glassy Si–Ta–Ti–Hf–O–N (12.9 at.% Si, 10.3 at.% Ta, 9.2 at.% Ti, 4.4 at.% Hf, 31.6 at.% O and 31.6 at.% N) by ML-r2SCAN+rVV10 (remark: a learned potential made the glass) -> formation energy -2.19 eV atom⁻¹
glassy Al₂₆.₃Mg₈.₁Zr₆.₁O₅₉.₆ by ML-r2SCAN+rVV10 (remark: a learned potential made the glass) -> formation energy -3.25 eV atom⁻¹
glassy Si–B–Zr–O–N (38.36 at.% Si, 1.63 at.% B, 0.82 at.% Zr, 15.98 at.% O and 43.21 at.% N) by ML-r2SCAN+rVV10 (remark: a learned potential made the glass) -> formation energy -1.50 eV atom⁻¹
glassy Si₁₈.₃Al₁₁Sr₈.₈O₆₁.₉ by ML-r2SCAN+rVV10 (remark: a learned potential made the glass) -> formation energy -3.16 eV atom⁻¹
glassy WCoSiH (atomic ratio W:Co:Si:H = 21:10:28:41, 2.713 g/cc) by ML-r2SCAN+rVV10 (remark: a learned potential made the glass) -> formation energy 0.24 eV atom⁻¹
glassy TaCN (atomic ratio Ta:C:N = 7:90:3, 3.338 g/cc) by ML-r2SCAN+rVV10 (remark: a learned potential made the glass) -> formation energy 0.55 eV atom⁻¹
glassy GeSiSe (atomic ratio Ge:Si:Se = 49:19:32) by ML-r2SCAN+rVV10 (remark: a learned potential made the glass) -> formation energy -0.03 eV atom⁻¹
glassy SiTeSe (atomic ratio Si:Te:Se = 33:18:49) by ML-r2SCAN+rVV10 (remark: a learned potential made the glass) -> formation energy -0.28 eV atom⁻¹
glassy SiC₃.₁₆₇ (2.176 g/cc) by ML-r2SCAN+rVV10 (remark: a learned potential made the glass) -> formation energy 0.55 eV atom⁻¹
glassy Al₂₄.₃Si₈.₂Ti₄.₉O₆₂.₆ by ML-r2SCAN+rVV10 (remark: a learned potential made the glass) -> formation energy -3.15 eV atom⁻¹
amorphous Si24Ge18As58 by ML-r2SCAN+rVV10 (remark: a learned potential made the glass) -> formation energy 0.02 eV atom⁻¹
amorphous Ta64Te36 by ML-r2SCAN+rVV10 (remark: a learned potential made the glass) -> formation energy -0.10 eV atom⁻¹
glassy Ta₁₄.₄Y₁₂B₇.₉O₆₅.₈ by ML-r2SCAN+rVV10 (remark: a learned potential made the glass) -> formation energy -3.23 eV atom⁻¹
glassy Ta₁₄.₂Al₇.₄Zr₅.₈Si₄.₈O₆₇.₈ by ML-r2SCAN+rVV10 (remark: a learned potential made the glass) -> formation energy -3.15 eV atom⁻¹
glassy BC:H (46 at.% B, 45 at.% C and 9 at.% H, 2.139 g/cc) by ML-r2SCAN+rVV10 (remark: a learned potential made the glass) -> formation energy 0.34 eV atom⁻¹
glassy SiCN:H (20 at.% Si, 57 at.% C, 13 at.% N and 10 at.% H, 2.124 g/cc) by ML-r2SCAN+rVV10 (remark: a learned potential made the glass) -> formation energy 0.14 eV atom⁻¹
glassy GeSiSbTe (atomic ratio Ge:Si:Sb:Te = 16:52:8:24) by ML-r2SCAN+rVV10 (remark: a learned potential made the glass) -> formation energy 0.14 eV atom⁻¹
glassy W₁₆.₉Si₁₀.₈O₇₂.₃ by ML-r2SCAN+rVV10 (remark: a learned potential made the glass) -> formation energy -2.44 eV atom⁻¹
glassy HfSiSe (atomic ratio Hf:Si:Se = 57:23:20) by ML-r2SCAN+rVV10 (remark: a learned potential made the glass) -> formation energy -0.75 eV atom⁻¹
glassy YTeSeS (atomic ratio Y:Te:Se:S = 17:41:30:12) by ML-r2SCAN+rVV10 (remark: a learned potential made the glass) -> formation energy -0.49 eV atom⁻¹
glassy GeSbSe (atomic ratio Ge:Sb:Se = 18:19:63) by ML-r2SCAN+rVV10 (remark: a learned potential made the glass) -> formation energy -0.20 eV atom⁻¹
amorphous Sn50Ga35Zn15 oxide by ML-r2SCAN+rVV10 (remark: a learned potential made the glass) -> formation energy -1.81 eV atom⁻¹
glassy MoWBN (atomic ratio Mo:W:B:N = 26:10:51:13) by ML-r2SCAN meta-GGA (remark: a learned potential made the glass) -> formation energy -0.13 eV atom⁻¹
melt-quenched amorphous FeCoW (atomic ratio Fe:Co:W = 49:33:18) by ML-r2SCAN meta-GGA (remark: a learned potential made the glass) -> formation energy 0.21 eV atom⁻¹